Predictions of a model fitted to DFT (not calculations)

We ran ML-r2SCAN with HSE06 band edges on a nitrogen-for-oxygen substitution in tetragonal Zr₃SiO₈ in I-42m, no. 121 (remark: further charges may be stable) and found that its (+/0) level relative to the valence band maximum is 1.71 eV.

We ran ML-r2SCAN on a neutral barium monovacancy in rhombohedral BaAu₆Ga in R-3m, no. 166 (Ba-rich conditions) and found that its ΔEf is 3.77 eV.

We ran ML-r2SCAN on tetragonal K₃SrF₅ in I4/mcm, no. 140 and found that its B0 is 38.1 GPa.

We ran ML-r2SCAN on Rh2CrAl in Fm-3m and found that its B0 is 213 GPa.

When YLiN2 in Pnma is calculated with ML-r2SCAN, the modulus of rigidity (G) is 76 GPa.

We ran ML-r2SCAN+rVV10 on amorphous ScAlON (23.5 at.% Sc, 17.7 at.% Al, 52.9 at.% O and 5.9 at.% N) (remark: a learned potential made the glass) and found that its Young modulus is 144 GPa.

When monoclinic MnTi(NbO₄)₂ in P2₁/m, no. 11 (T = 300 K) is calculated with ML-r2SCAN+U, the phonon thermal conductivity of the isotopically pure crystal is 4.4 W m⁻¹ K⁻¹.

We ran ML-r2SCAN on Ni6GeSi in P4/mmm and found that its ΔEf is -0.32 eV atom⁻¹.

When rhombohedral Gd₆TeO₁₂ in R-3, no. 148 is calculated with ML-r2SCAN+U, the B0 is 149 GPa.

When the hexagonal RbHf₃N₄ (0001) surface in P-6m2, no. 187 is calculated with ML-RPBE, the RPBE adsorption energy of H is -0.10 eV.

We ran ML-HSE06 on amorphous silicon aluminum oxide (Si₀.₈Al₀.₂O₁.₉) (remark: a learned potential made the glass) and found that its predicted bandgap with tail states is 6.10 eV.

We ran ML-HSE06 on V11Si2Ir4 in P63/m and found that its predicted band gap is 0.00 eV.

We ran ML-r2SCAN on trigonal MgZn₂P₂ in P-3m1, no. 164 and found that its εs is 25.0.

We ran ML-r2SCAN+rVV10 on amorphous bismuth titanium silicon oxide (Bi₀.₄₉Ti₀.₃₃Si₀.₁₈O₁.₇₅₅) (remark: a learned potential made the glass) and found that its formation energy relative to the pure elements is -2.38 eV atom⁻¹.

We ran ML-r2SCAN with HSE06 band edges on a zinc-for-gallium substitution in monoclinic digallium trisulfide in Cc, no. 9 (remark: further charges may be stable) and found that its (0/-) level relative to the valence band maximum is 0.78 eV.

We ran ML-r2SCAN with HSE06 band edges on a potassium-for-barium substitution in hexagonal Ba₄Sb₂O₉ in P6₃/m, no. 176 (remark: further charges may be stable) and found that its (0/-) level relative to the valence band maximum is 1.10 eV.

We ran an ML model of a dielectric-dependent hybrid + SOC on the interface of β-Al₀.₇₅Ga₁.₂₅O₃ with β-BiGaO₃, strained to β-Ga₂O₃ (001) (remark: this method failed a lab check) and found that its ΔEv (β-Al₀.₇₅Ga₁.₂₅O₃ relative to β-BiGaO₃) is -1.07 eV.

When the monoclinic YCu₅O₄ (010) surface in P2/c, no. 13 (from the bulk band edges) is calculated with ML-HSE06, the ionization potential (IP) is 5.35 eV.

We ran ML-r2SCAN+rVV10 on Ir(111) on NbC(001) (rock salt structure) (remark: this method failed a lab check) and found that its interface separation energy is 3.54 J/m2.

We ran ML-r2SCAN on orthorhombic NaCu₅V₂S₈ in Cmc2₁, no. 36 and found that its B0 is 31.1 GPa.

We ran ML-r2SCAN with HSE06's shift on amorphous Se-In-Sb-Ge (26 at.% In, 20 at.% Sb and 17 at.% Ge, balance Se) (remark: a learned potential made the glass; this method failed a lab check) and found that its predicted optical band gap (Tauc) is 0.39 eV.

We ran ML-r2SCAN on orthorhombic CePd₅Si₃ in Cmcm, no. 63 and found that its Drude plasma energy ħΩ_p is 2.67 eV.

We ran ML-r2SCAN on orthorhombic ScZn₂Co₄Sb₃Te₁₄ in Pnma, no. 62 and found that its ε∞ is 19.4.

We ran ML-r2SCAN with HSE06 band edges on a calcium monovacancy in orthorhombic BaSrCa₂S₄ in Imma, no. 74 (under the most favorable growth conditions for the defect) (remark: further charges may be stable) and found that its formation energy with the Fermi level at midgap is 1.18 eV.

When a ZrNi contact to GaP(100) is calculated with ML-r2SCAN with HSE06 band edges (remark: this method failed a lab check), the electron Schottky barrier is 1.02 eV.

We ran ML-r2SCAN on amorphous SiTaAlON (19 at.% Si, 11.8 at.% Ta, 3.8 at.% Al, 49.7 at.% O and 15.7 at.% N) (remark: a learned potential made the glass) and found that its energy of formation (E_form) is -2.40 eV atom⁻¹.

When paired Mg-on-Zn and Zn-on-Mg antisites in cubic Mg₃ZnSe₄ in P-43m, no. 215 (charge: 0) is calculated with ML-r2SCAN+rVV10, the formation energy of a close antisite pair is -0.07 eV.

When B3GaO6 in P-31c is calculated with ML-r2SCAN+U, the B0 is 124 GPa.

When a carbon-for-arsenic substitution in monoclinic CsAs₂S₃ in Cm, no. 8 is calculated with ML-DD-RSH-CAM (remark: further charges may be stable), the (0/-) level relative to the valence band maximum is 1.64 eV.

We ran ML-r2SCAN on the rhombohedral La₂CoNb₃ (11-20) surface in R-3m, no. 166 and found that its electron work function is 3.10 eV.

When a neutral sodium monovacancy in cubic RbNa₂As in Fm-3m, no. 225 (Na-rich conditions) is calculated with ML-r2SCAN+rVV10, the ΔEf is 0.96 eV.

When cubic Rb₂ClAgF₆ in Fm-3m, no. 225 is calculated with ML-r2SCAN (remark: without LO-TO splitting), the highest phonon wavenumber at q = 0 (without LO–TO splitting) is 504 1/cm.